Learned estimates of DFT results

We ran ML-r²SCAN on AuSi3C3N (R3m) and found that its cohesive energy is 5.84 eV/atom.
When Ba$_{3}$GeS (C2/m) is calculated with ML-r2SCAN+rVV10, the cohesive energy is 4.07 eV/atom.
When AgSn (Cmcm) is calculated with ML-r²SCAN, the cohesive energy is 2.91 eV/atom.
We ran ML-r²SCAN on SrAgAs (P6$_{3}$mc) and found that its cohesive energy is 3.40 eV/atom.
When Ca$_{2}$Pt$_{2}$In$_{3}$Mn (Cm) is calculated with ML-r²SCAN, the cohesive energy is 3.95 eV/atom.
When Zn$_{3}$TiSi$_{2}$N$_{6}$ (Pmc2$_{1}$) is calculated with ML-r²SCAN, the cohesive energy is 4.87 eV/atom.
When BaCuGeN (P4/nmm) is calculated with ML-r²SCAN, the cohesive energy is 4.09 eV/atom.
We ran ML-r²SCAN on Fe$_{6}$PtInY (I-4m2) and found that its cohesive energy is 4.61 eV/atom.
When YRhTiO$_{5}$ (Cmc2$_{1}$) is calculated with ML-r2SCAN+rVV10, the cohesive energy is 6.44 eV/atom.
We ran ML-r²SCAN on Na6SrO4 (P2/m) and found that its cohesive energy is 3.40 eV/atom.
When SrBi$_{2}$O$_{4}$ (P-1) is calculated with ML-r²SCAN, the cohesive energy is 4.36 eV/atom.
When Ra$_{3}$Bi$_{2}$O$_{3}$ (P4/nmm) is calculated with ML-r2SCAN+rVV10, the cohesive energy is 4.40 eV/atom.